Rough figures, taken from calculations and perturbed at random.

If you need the (1+/0) donor level below the conduction band for B on Si's site next to C on O's site in alpha-quartz SiO2 (P3221), approximate HSE06 gives about 4.58 eV.
The electron SBH shift obtained with approximate r²SCAN (Ansatz, unrelaxed) for the As-on-Si defect in atomic layer 2 (site 1, next to 4 Si atoms) of the Si/amorphous Ti<sub>0.50</sub>Si<sub>0.50</sub> junction, sample 21 is about -0.4 eV.
The approximate r²SCAN prediction for the work per unit area to separate the interface without relaxation of BePt on amorphous ZrO2 (remark: a learned potential made the glass) is 2.6 J/m^2.
In approximate r²SCAN, the binding energy (energy released on pairing) for Ge<sub>Al</sub>′′ + Zr<sub>Al</sub>′ -> (Ge<sub>Al</sub>-Zr<sub>Al</sub>)′′′ associated with the Ge<sub>Al</sub>–Zr<sub>Al</sub> pair in alpha-alumina (remark: some electrons of Ge_Al–Zr_Al(-3) may be the host's own) is 1.12 eV.
For the C<sub>O</sub>–Hf<sub>Si</sub> pair in α-quartz silica (P3<sub>2</sub>21) (remark: C_O–Hf_Si(+1) may not be converged; the host may rearrange around C_O–Hf_Si(+1)), the (1+/0) donor level below the conduction band expected from approximate HSE06 is 4.4 eV.
For a ZrNBr/WS<sub>2</sub> van der Waals heterostructure, the conduction band discontinuity ΔE<sub>c</sub> (positive if higher in the top layer) at the approximate r²SCAN+rVV10 with HSE06 band edges level of theory is about -0.76 eV.
The approximate HSE06 data give the metastable (1-/2-) double acceptor level above the valence band for Si on La's site next to Zr on La's site in hexagonal La2O3 (P-3m1) (remark: the host may rearrange around Si_La–Zr_La(-2)) as about 4.21 eV.
For the conduction band discontinuity ΔE<sub>c</sub> (positive if higher in the top layer) of a ZrSeS/HfSe<sub>2</sub> van der Waals heterostructure, approximate r²SCAN+rVV10 with HSE06 band edges yields about 0.07 eV.
For the vacancy formation energy E<sub>f</sub> of vacancy-mediated vanadium diffusion on the Au sublattice in fcc gold, approximate r²SCAN yields 0.5 eV.
Estimated valence band discontinuity ΔE<sub>v</sub> (positive if higher in the first layer) for a ZnSe/Hg<sub>0.5</sub>Zn<sub>0.4375</sub>Mg<sub>0.0625</sub>S heterostructure, strained to ZnSe (110) (approximate HSE06 with spin–orbit coupling): about 0.1 eV.
The value we adopt for the approximate PBE0 binding energy (energy released on pairing) for N<sub>O</sub><sup>×</sup> + V<sub>In</sub>′′′ -> (N<sub>O</sub>-V<sub>In</sub>)′′′ of the N<sub>O</sub>–V<sub>In</sub> pair in IGZO (P2/m, compositionally ordered alloy) is -0.13 eV.
